Estimates for ideal, clean interfaces

Q: What does ML-estimated r2SCAN+rVV10 give for cubic ZrO2 (111) with a CaCd2Sb2 (0001) overlayer?
A: The W_sep is 0.51 J m-2.

Q: What does ML-estimated r2SCAN+rVV10 give for TaN-ended Ta2N (11−21) covered by Pb (001) (remark: this method has passed no lab check, and failed one on pairs that react)?
A: The W_sep is 1.87 J m-2.